Crystal; Space group; Theory; net magnetic moment μ [μB/atom]
MgSnGeO5; Pnna; ML-r²SCAN+rVV10; 0.00